Crystal; Symmetry; Theory; Result
rhombohedral Sr₃SmHg₆PRu₂; R-3m, #166; ML-r2SCAN meta-GGA; sunlight absorbed by an opaque piece 44 %
orthorhombic ordered RaTe₀.₇₅Se₀.₂₅; Cmmm, #65; ML-r2SCAN+rVV10; Debye temperature of the mean phonon frequency 143 K
F-43m ZnSe(110) on Fd-3m La2Hf2O7(110); -; ML-r2SCAN+rVV10 with HSE06 band edges; conduction offset (film less substrate) -1.6 eV
hexagonal CeZnH₂Ir₃Ru₃; P6/mmm, #191; ML-r2SCAN meta-GGA; interband ε2 (3 eV) 18
rhombohedral In₅Ho₉S₂₁; R3, #146; ML-r2SCAN meta-GGA; distance to the next conduction band 0.1 eV
orthorhombic Pd₆RuMg₅; Immm, #71; ML-r2SCAN meta-GGA; spin polarisation at Fermi level -6 %
hexagonal In₄Zn₇; P-6m2, #187; ML-r2SCAN meta-GGA; mean sound speed 1.6 km/s
cubic Al₁₆Os₇Hf₆; Fm-3m, #225; ML-r2SCAN meta-GGA; absorption of a small sphere in water (700 to 1350 nm) 5.4 μm²/μm³